The following values are all machine-learning estimates of the named functional's results, rather than calculations or measurements. Some random noise has been added.

Result for substitutional Zn at the junction of YB2 (relaxed from COD 1510853) and Si(001) (remark: an idealized interface), surrogate r2SCAN level, energy of segregation (dopant at the optimal interface site minus dopant in the semiconductor): -1.3 eV.
The interfacial segregation energy that surrogate r2SCAN assigns to a single C interstitial at the boundary between Si(001) and a film of amorphous Ta0.7La0.3O2.2 (remark: an idealized interface; a learned potential made the glass) is about -0.73 eV.
Within the surrogate HSE06 approximation, the defect binding energy (pair and separate parts all uncharged, positive means bound) for the first-neighbour pair formed by Zn occupying one Ge site and Be substituting for Ge in SiGe takes the value about 0.76 eV.
Note that the surrogate HSE06 pair binding energy for Ba on the Si sublattice and an extra Mn atom between lattice sites on neighbouring sites in silicon (remark: all defects neutral) is 2.7 eV.
Checked the surrogate r2SCAN energy of segregation (dopant at the optimal interface site minus dopant in the semiconductor) for one Ag atom in an interstitial position placed at the VSi2 (CrSi2 type)-on-SiGe(001) interface (remark: an idealized interface) and got about -2.7 eV.
Question: For one Hf atom in an interstitial position at the V/Si(110) interface (remark: an idealized interface), what is the best-site segregation energy in surrogate r2SCAN? Answer: -3.2 eV.
The value we adopt for the surrogate r2SCAN bulk-to-interface transfer energy (dopant energy at the best interface site minus that in the semiconductor) of the Au_i defect at the boundary between Ge(110) and a film of TiSi2 (remark: an idealized interface) is about -2.73 eV.
We report the surrogate HSE06 complex binding energy (sum of the two neutral formation energies minus that of the neutral pair) for the centre in CdTe (F-43m) resulting from the capture of an interstitial Au atom by the V_Cd defect as 1.7 eV.
This section concerns one Pt atom in an interstitial position paired with interstitial Ti at nearest-neighbour distance in rhombohedral LaAlO3 (remark: all defects neutral), whose defect-pair binding energy in surrogate HSE06 is about 1.2 eV.
Here the capture energy (drop in energy on adding one neutral interstitial to the neutral cluster) for Ge (Fd-3m) containing the Li_i defect attached to a monovacancy with two Si substituted in its first shell is given by surrogate HSE06 as 1.6 eV.
The surrogate r2SCAN data give the segregation energy (dopant energy at the best interface site minus that inside the semiconductor) for amorphous Y0.9Hf0.1O1.55 on SiGe3(001) with Na at an interstitial site at the interface (remark: an idealized interface; a learned potential made the glass) as -3.5 eV.
For the work of separation after relaxation for an overlayer of Ta(110) on TiO2-ended cubic perovskite-type SrTiO3(001) with B at an areal density of 5.9 nm^-2 at the buried interface (remark: not checked against measurements), the surrogate r2SCAN value is 2.6 J/m2.
With surrogate r2SCAN, the relaxed separation energy per unit area for the Cr(110)/Na2O(111) (antifluorite structure) boundary decorated with a sheet density of 7.7e14 O atoms per cm² (remark: not checked against measurements) is 0.6 J/m².
Evaluating the relaxed separation work for the Sc(0001)-on-sinoite-type Si2N2O(110) interface carrying F at a dose of 1.4e15 cm^-2 (remark: this method failed its lab check) with surrogate r2SCAN+rVV10 gives 1.8 J/m².
For an interstitial Hf atom at the interface between ScCu and Ge(110) (remark: an idealized interface), surrogate r2SCAN gives the segregation energy per dopant atom as -3.5 eV.
Surrogate r2SCAN | Bi substituting for Ge at an interface site in the ScPd3/Ge(111) stack (remark: an idealized interface) | segregation energy (best interface site versus semiconductor bulk, negative values favour pile-up) | -1.80 eV
Estimated interstitial-to-cluster binding energy for the defect in Si made by adding one Pt atom in an interstitial position to the vacancy-centred ZnV cluster (remark: all defects neutral) (surrogate HSE06): 4.5 eV.
The pair binding energy (neutral charge states, negative if unbound) for substitutional La on the Ge site paired with one Zn atom in an interstitial position at nearest-neighbour distance in GeO2 (P42/mnm), according to surrogate HSE06, is 4.1 eV.
